Properties predicted by machine learning.

ML-DFT (r2SCAN) gives F6NaScTl2 (space group Fm-3m) a hole mass of 2.08 m_0.
ML-r2SCAN+rVV10 gives P63/mmc Er(0001) on Fm-3m GeTe(100) (remark: this method failed a lab check) an ideal work of separation of 2.50 J/m².
ML-r2SCAN with HSE06's shift predicts that amorphous 93TiO2·7Ta2O5 (remark: a learned potential made the glass; this method failed a lab check) has a predicted optical band gap (Tauc) of 4.04 eV.
ML-DFT (r2SCAN) predicts that a stack with a mixed oxide of lutetium (75%) and technetium (25%) between amorphous SiO2 and amorphous HfO2 (remark: a learned potential made the glass; this method failed a lab check; the HfO2 is largely crystalline) has a ΔVth of -0.218 V.
ML-r2SCAN+rVV10 gives a-Sn7Te86Se7 (remark: a learned potential made the glass) an energy of formation from the elements of 0.07 eV per atom.
ML-DFT (r2SCAN) predicts that NbNi9Pd2 (space group P4/mmm) has a predicted VBM–CBM gap of 0.00 eV.
an ML model of a dielectric-dependent hybrid+SOC predicts that the junction between PbSnxTi1−xO3 (x = 0.25) and SrZrxSn1−xO3 (x = 0.25) on KNbO3(001) (remark: this method failed a lab check) has a valence band discontinuity ΔEv (positive if higher in PbSn0.25Ti0.75O3) of 1.56 eV.
ML-DD-RSH-CAM predicts that a La vacancy in LaMg2P3Zn (space group P6_3/mmc) (remark: further charges may be stable) has a (0/-) CTL above the VBM of 0.49 eV.
ML-DFT (r2SCAN) predicts that AlAuF7Li (space group Pbcn) (remark: without LO-TO splitting) has a top zone-centre optical mode of 714 1/cm.
ML-r2SCAN+rVV10 predicts that ClLaOs (space group P-3m1) has a formation energy per atom of -1.28 eV per atom.
ML-DFT (r2SCAN) gives PbTi deposited on ZrO2 (remark: a learned potential made the glass; this method failed a lab check) a WF_eff of 3.85 eV.
ML-r2SCAN+rVV10 predicts that double-layer La2GeI2 (remark: this method failed a lab check) has a W_sep of 0.197 J/m².
ML-DFT (r2SCAN) predicts that RhZrTe2 (space group P21/c) has an unscreened plasma frequency of 1.78 eV.
ML-DFT (r2SCAN) gives a neutral Ru vacancy in GaRu3 (space group Pm-3m) (under ruthenium-rich conditions) a formation enthalpy of 0.97 eV.
ML-hybrid DFT (HSE06) predicts that RbSr2Cr2F11 (space group I4/mmm) has a predicted VBM–CBM gap of 5.81 eV.
ML-r2SCAN+rVV10 predicts that As2Cs3La (space group P-1) has an effective mass of electrons of 0.40 m_0.
ML-PBEsol+SOC gives NiRu8 (space group I4/mmm) an electron-phonon resistivity at 300 K of 22.3 μΩ-cm.
ML-r2SCAN+rVV10 gives the Ta (110)/1L h-BN junction an ideal work of separation (unrelaxed) of 0.32 J/m².
ML-DFT (r2SCAN) predicts that a (101) slab of In8Zn (space group I4/mmm) has an E_vac − EF of 3.98 eV.
ML-hybrid DFT (HSE06) gives Ca9Al4Ga2O18 (space group R-3) (remark: without LO-TO splitting) a top zone-centre optical mode of 868 1/cm.
ML-DFT (r2SCAN) predicts that Ca7Bi4Al4O7 (space group C2/c) has an effective mass of electrons of 0.52 m_0.
ML-r2SCAN with HSE06's shift gives amorphous Ta37Cu32Y31 oxynitride with 67% N (remark: a learned potential made the glass; this method failed a lab check) a predicted optical band gap (Tauc) of 2.91 eV.
ML-r2SCAN+U predicts that Mg2MnO4Zn (space group I-42m) has a G of 42.2 GPa.
ML-r2SCAN+rVV10 predicts that BaK2NpTe4 (space group P2/m) has a hole mass of 1.24 m_0.